Machine-learning estimates, not calculations

crystal & space group & system & theory & remark & +3/+2 level, VBM-referenced [eV] \\
\hline
4H-SiC & P63mc & nearest-neighbor pair of Sb replacing a Si atom and a S_C substitution & estimated HSE06 & shallow levels aren't counted & 1.51 \\